Surrogate-model predictions

Within ML-r2SCAN+rVV10, rhombohedral Te4O9(0001) with an orthorhombic RuB2(100) overlayer (remark: this method failed a lab check: work of separation) is found to have an interface separation energy of 1.57 J/m2.
Within ML-r2SCAN+rVV10, Fm-3m Cu(110) on Pnma BaI2(101) (remark: this method failed a lab check: work of separation) is found to have an interface separation energy of 0.7 J/m2.
hexagonal Pd2Ge(11-21) with a hexagonal TaS2(0001) overlayer was studied in ML-r2SCAN+rVV10, where its interface separation energy equals 1.09 J/m2.
R-3c Al2O3(01-12) on I4/mmm Ba4As2O(101) was studied in ML-r2SCAN+rVV10, where its interface separation energy equals 0.79 J/m2.
Within ML-r2SCAN+rVV10, cubic Nb3Al2C(110) with a Chevrel-phase Mo3Te4(01-12) overlayer is found to have an interface separation energy of 1.83 J/m2.
rhombohedral CsICl2(12-32) with a NaCl-type ErAs(100) overlayer was studied in ML-r2SCAN+rVV10 (remark: this method failed a lab check: work of separation), where its interface separation energy equals 0.63 J/m2.
triclinic Nb2Se9(001) with an orthorhombic Sr2Ta2O7(010) overlayer was studied in ML-r2SCAN+rVV10, where its interface separation energy equals 0.18 J/m2.
Within ML-r2SCAN+rVV10, cubic antiperovskite K3AuO(110) with a cubic Bi2Sn2O7(110) overlayer is found to have an interface separation energy of 0.93 J/m2.
Co(0001) on Li2SiO3(100) was studied in ML-r2SCAN+rVV10 (remark: this method failed a lab check: a work of adhesion's change between two substrates), where its work of interfacial separation per unit area equals 0.55 J/m2.
Within ML-r2SCAN+rVV10, I4/mmm TiH2(101) on Fm-3m TiN(100) is found to have an interface separation energy of 1.45 J/m2.
Within ML-r2SCAN+rVV10, rhombohedral GaBO3(10-11) with a fcc Pd(111) overlayer (remark: this method failed a lab check: work of separation) is found to have an interface separation energy of 0.96 J/m2.
Within ML-r2SCAN+rVV10, rhombohedral B13C2(01-12) with a pyrite-type CuS2(110) overlayer is found to have an interface separation energy of 2.67 J/m2.
trigonal Te(10-10) with a rhombohedral Sr2NBr(0001) overlayer was studied in ML-r2SCAN+rVV10, where its interface separation energy equals 0.16 J/m2.
fcc Cu(110) with a hexagonal Ru(0001) overlayer was studied in ML-r2SCAN+rVV10, where its interface separation energy equals 3.64 J/m2.
cubic MnSe(100) with an orthorhombic Sb2S3(101) overlayer was studied in ML-r2SCAN+rVV10, where its interface separation energy equals 0.6 J/m2.
orthorhombic RuGa2(010) with a SiO2(101) [P41212] overlayer was studied in ML-r2SCAN+rVV10, where its interface separation energy equals 2.14 J/m2.
Within ML-r2SCAN+rVV10, orthorhombic Sb2S3(100) with a CsCl-type TlCl(100) overlayer is found to have an interface separation energy of 0.21 J/m2.
R-3m HgIn(10-14) on Fm-3m PbSe(100) was studied in ML-r2SCAN+rVV10 (remark: this method failed a lab check: work of separation), where its interface separation energy equals 0.63 J/m2.
Within ML-r2SCAN+rVV10, tetragonal TiAl(001) with a hexagonal ScTe(10-11) overlayer is found to have an interface separation energy of 2.91 J/m2.
cubic LuNiSb(110) with a hexagonal BeO(10-10) overlayer was studied in ML-r2SCAN+rVV10, where its interface separation energy equals 0.93 J/m2.
Within ML-r2SCAN+rVV10, cubic ZnSe(111)A with an α-Ti3AlC2(0001) overlayer (remark: this method failed a lab check: work of separation) is found to have an interface separation energy of 2.64 J/m2.
hexagonal LaGa2(0001) with a hexagonal WC(10-11) overlayer was studied in ML-r2SCAN+rVV10, where its interface separation energy equals 3.1 J/m2.
R-3m KYS2(0001) on P63/mmc InGaO3(0001) was studied in ML-r2SCAN+rVV10, where its interface separation energy equals 0.78 J/m2.
Im-3m Li(111) on P4/nmm LaOCl(001) was studied in ML-r2SCAN+rVV10 (remark: this method failed a lab check: work of separation), where its interface separation energy equals 0.38 J/m2.
cubic Si(110) with an antiperovskite Sr3BiN(110) overlayer was studied in ML-r2SCAN+rVV10, where its interface separation energy equals 1.36 J/m2.
Within ML-r2SCAN+rVV10, tetragonal Nb3Si(100) with a cubic FeNi3(100) overlayer is found to have an interface separation energy of 4.53 J/m2.
Within ML-r2SCAN+rVV10, fcc Pt(111) with a cubic V3Ge(100) overlayer is found to have an interface separation energy of 4.87 J/m2.
Within ML-r2SCAN+rVV10, orthorhombic BaZnF4(010) with an A15 Nb3Au(110) overlayer (remark: this method failed a lab check: work of separation) is found to have an interface separation energy of 1.1 J/m2.
Within ML-r2SCAN+rVV10, rhombohedral Ni3C(01-12) with a fcc Rh(110) overlayer is found to have an interface separation energy of 4.28 J/m2.
Within ML-r2SCAN+rVV10, trigonal BeF2(10-11) with a cubic KCl(100) overlayer is found to have an interface separation energy of 0.44 J/m2.
Within ML-r2SCAN+rVV10, tetragonal CoSn2(100) with a cubic AuZn(110) overlayer is found to have an interface separation energy of 1.66 J/m2.
Within ML-r2SCAN+rVV10, cubic HfRu(110) with a hexagonal ZrNi3(0001) overlayer is found to have an interface separation energy of 4.42 J/m2.